Machine-learning estimates, not calculations

alpha-Al2O3 (R-3c), Fe on Al's site next to W on Al's site | surrogate HSE06 | association energy for Fe_Al(-1) + W_Al(-1) → Fe_Al–W_Al(-2) 0.35 eV
monoclinic ZrO2, Co(i) [0] | ML-r2SCAN | rate-limiting migration barrier 2.05 eV
Sc2O3, Ge atom at an interstitial site in charge state +2, bixbyite | surrogate r2SCAN | activation energy for migration 1.65 eV
bixbyite In2O3, Re_In substitution beside Hf on the In site | ML-predicted HSE06 (remark: shallow levels aren't counted) | energy of the +5/+4 transition above the valence band top 0.95 eV
4H-SiC, nearest-neighbour configuration of one Cl atom in place of a host C atom and one N atom in place of a host C atom | ML-estimated HSE06 | pair binding energy at total charge 0 0.79 eV
quartz-type GeO2, nearest-neighbour configuration of Nb on the Ge sublattice and C on the O sublattice | ML-HSE06 | energy lowering upon pairing, C_O(+3) + Nb_Ge(+1) → C_O–Nb_Ge(+4) -0.85 eV
fluorite-type CaF₂ (Fm3̄m, no. 225), interstitial vanadium diffusion, neutral charge state | ML-r²SCAN | migration barrier 1.49 eV
beta-Ga2O3, Ti substituting for Ga adjacent to a single Fe atom replacing Ga | surrogate HSE06 | neutral-state association energy 0.29 eV